# Approximate values from a learned model for possibly hypothetical materials (not calculations)

Crystal	Space group	Case	Functional	Remark	Result
F-43m InSb(110) on R-3m KDyS2(10-14)	-	-	ML-r2SCAN+rVV10 with HSE06 band edges	4f levels left out	valence offset (film less substrate) 1.67 eV
amorphous Nb62Si29Co9 oxide	-	-	ML-r2SCAN with HSE06's shift	a learned potential made the glass; this method failed a lab check	estimated Tauc gap 4.32 eV
interface of Al0.0625Ga0.9375N with ZnO (substrate: In0.0625Ga0.9375N(0001))	-	-	ML-HSE06+SOC	this method failed a lab check	hole barrier from the first layer into the second -0.11 eV
ordered Mg0.25Cd0.75Te	No. 215	Te-on-Cd antisite defect (TeCd)	ML-r2SCAN+rVV10 with HSE06 band edges	further charges may be stable	transition level above valence band (+1/0) 0.59 eV
Ta2NiTe	No. 38	-	ML-DFT-r2SCAN	-	plasma frequency 2.79 eV
ReSi/Ga2AsP(001) Schottky contact	-	-	ML-DFT-r2SCAN	-	interface energy 1.59 J/m²
a-Lu0.5Ti0.46P0.04Ox	-	-	ML-r2SCAN with HSE06's shift	a learned potential made the glass; this method failed a lab check	estimated Tauc gap 4.34 eV
Ca2NiGe	R3m	-	ML-r2SCAN+rVV10	-	energy of formation -0.43 eV/atom
Ca2MgBi2As2Te2	No. 4	-	ML-r2SCAN+rVV10	-	estimated band gap 0.37 eV
Rb2PdBi2	No. 63	-	ML-r2SCAN and r2SCAN+rVV10	-	electronic permittivity 10.1
Sr6Hf3MnPd4O22	No. 15	-	ML-DFT-r2SCAN	without LO-TO splitting	top optical phonon 765 cm-1
Ba6IrSb2	No. 189	(11-21) facet	ML-RPBE	-	adsorption energy of N by RPBE -0.71 eV
BaLiBr3	No. 14	-	ML-r2SCAN+rVV10	-	shear modulus 10.4 GPa
fcc Ag	-	dilute In dopant	ML-DFT-r2SCAN	-	heat of solution from its element -0.28 eV
ZrMnC2	R-3m	(10-14) surface	ML-DFT-r2SCAN	-	adsorption energy of CH3 by r2SCAN 0.25 eV
V3Ir4	No. 69	-	ML-DFT-PBEsol	-	bulk modulus 310 GPa